Estimates, from a fitted model

Columns: ML-estimated highest Γ-point phonon frequency [cm⁻¹]; ML-estimated average atomic volume [Å^3]; ML-estimated Debye temperature [K]; ML-estimated total thermal conductivity [W/(m K)]
K$_3$SeH is 730 28.0 240 1.62
K$_{0.06}$Ni$_3$S$_2$Tl$_{1.94}$ is 350 17.42 210 6.2
ordered Si$_{0.5}$Sn$_{0.5}$O$_2$ (I4$_1$/amd) is 1000 10.84 620 16.5
BaSc$_2$Zn$_4$P$_2$O$_{13}$ is 1100 12.16 470 1.87
ZrGeRu is 270 16.42 400 15.4
Fd$\bar{3}$m Fe$_{1.0364}$Zn$_{0.0546}$Al$_{1.908}$O$_4$ is 780 9.70 690 7.0
Mg$_4$Br$_6$O$_{19}$ is 870 14.45 310 2.16
Pt$_{1.5}$Sn$_{1.5}$Ag$_2$Se$_2$ is 200 20.8 160 1.53